Values estimated by a neural network for real and hypothetical materials (not simulated directly).

Q: What does ML-r2SCAN+D3 give for Ge20As11S69 glass (at.%) (remark: a learned potential made the glass)?
A: The estimated band gap excluding tail states is 2.42 eV.

Q: What does ML-r2SCAN+U give for a neutral v(Ta) center in Ta2V4O9 (Pbcn, no. 60) (Ta-rich conditions)?
A: The ΔE_f is 3.98 eV.

Task: estimate the ML-DFT (r2SCAN) result for Ba2InAl (Imm2, no. 44).
Answer: G 14.1 GPa

Task: estimate the ML-HSE06 + SOC result for the InAlP (56.25% In)/In0.75Al0.125Ga0.125As0.0625P0.9375 interface on a (001) Al0.8125Ga0.1875As substrate (remark: this method failed a lab check).
Answer: band offset VBM(In0.5625Al0.4375P) − VBM(In0.75Al0.125Ga0.125As0.0625P0.9375) -0.29 eV

Task: estimate the ML-DFT (r2SCAN) result for MnBe in contact with a-ZrO2 (remark: a learned potential made the glass; this method failed a lab check).
Answer: eWF 3.94 eV

Task: estimate the ML-DFT (r2SCAN) result for crystalline MoPbC2 in contact with a-ZrO2, interfacial oxygen 2 nm⁻² (remark: a learned potential made the glass; this method failed a lab check).
Answer: eWF 4.10 eV

Task: estimate the ML-r2SCAN+rVV10 result for BL AlOBr (remark: this method failed a lab check).
Answer: work of separation 0.224 J/m^2

Task: estimate the ML-r2SCAN+rVV10 with HSE06 band edges result for a Nb4AlC3(0001)/RbDyS2(10-14) Schottky contact (remark: this method failed a lab check; 4f levels left out).
Answer: Schottky barrier to the conduction band 0.31 eV